Q: What does an ML model of a learned potential give for amorphous Al51Se42Ti7 oxide?
A: The mass density (ρ) is 3.30 g/cm3.

Q: What does ML-r2SCAN+rVV10 give for the 1L-phosphorene/Mo(100) interface?
A: The unrelaxed W_sep is 6.31 J/m^2.

Q: What does ML-r²SCAN give for U₂Ag₄P₅ (No. 139)?
A: The free-carrier plasma frequency is 2.20 eV.

Task: estimate the ML-r²SCAN result for Be₃Ga₂Si₆O₁₈ (No. 5).
Answer: ΔEf -2.83 eV atom⁻¹

Task: estimate the ML-r²SCAN result for SrIrZnSn₂ (No. 129).
Answer: free-carrier plasma frequency 4.60 eV

Q: What does ML-r2SCAN+rVV10 give for amorphous Se₃₉S₆₁ (at.%) (remark: a learned potential made the glass)?
A: The formation energy is 0.09 eV atom⁻¹.

Q: What does an ML model of a dielectric-dependent hybrid+SOC give for the CaₓPb₁₋ₓSnO₃ (x = 0.5)–LaAlₓY₁₋ₓO₃ (x = 0.5) heterointerface, (001) orientation, at the in-plane lattice constant of NdGaO₃ (remark: this method failed a lab check)?
A: The band offset VBM(Ca₀.₅Pb₀.₅SnO₃) − VBM(LaAl₀.₅Y₀.₅O₃) is 0.91 eV.

Task: estimate the ML-r2SCAN with HSE06's shift result for amorphous (ZrO₂)₀.₇₂₆(Bi₂O₃)₀.₁₄₆(Nb₂O₅)₀.₁₂₇ (remark: a learned potential made the glass; this method failed a lab check).
Answer: estimated Tauc gap energy ET 4.00 eV

Q: What does an ML model of a dielectric-dependent hybrid+SOC give for the KTaₓNb₁₋ₓO₃ (x = 0.75)–PbHfO₃ heterointerface, (001) orientation, at the in-plane lattice constant of LaInO₃ (remark: this method failed a lab check)?
A: The band offset CBM(PbHfO₃) − CBM(KTa₀.₇₅Nb₀.₂₅O₃) is 0.82 eV.

Q: What does ML-r2SCAN with HSE06 band edges give for a N-site vacancy (VN) in C₅H₈N₂O₄S (No. 14) (optimal growth conditions for forming the defect) (remark: further charges may be stable)?
A: The formation energy with the Fermi level at midgap is 1.94 eV.

Q: What does ML-r²SCAN give for CaMgSnO₄ (No. 14)?
A: The estimated bandgap is 3.55 eV.

Task: estimate the ML-r2SCAN with HSE06 band edges result for Al substituting for Hf (AlHf) in HfSiO₄ (No. 29) (optimal growth conditions for forming the defect) (remark: further charges may be stable).
Answer: formation energy with the Fermi level at midgap 0.92 eV

Q: What does ML-r²SCAN give for amorphous GeO₂–TiO₂–MgO (82 mol% GeO₂, 11 mol% TiO₂, 7 mol% MgO) (remark: a learned potential made the glass)?
A: The formation energy is -2.25 eV atom⁻¹.

Q: What does ML-r²SCAN give for Sr₃TaNb₁₁CuPd₈ (No. 160)?
A: The K0 is 106 GPa.

Task: estimate the ML-r²SCAN result for Mg4Ag3In (P4/mmm).
Answer: free-carrier plasma frequency 7.46 eV

Task: estimate the ML-r²SCAN result for SrGa₂GeSiO₈ (No. 14).
Answer: modulus of elasticity in shear 33.5 GPa